Estimated by a model fitted to DFT

crystal; space group; case; functional; migration barrier [eV]
ordered zinc-blende Si0.5Ge0.5; F-43m; interstitial Mg diffusion, q=0; ML-estimated HSE06; 1.4
GaP; F-43m; W migration by the interstitial mechanism, zinc-blende, charge +1; estimated r2SCAN; 1.28